Neural-network predictions for real and hypothetical materials (not calculations):

ML-r2SCAN gives TbZr₂Mn₂FeAu (P4/mmm) a resistivity scaling figure of merit ρλ for the best axis of 12.2 ×10⁻¹⁶ Ω m².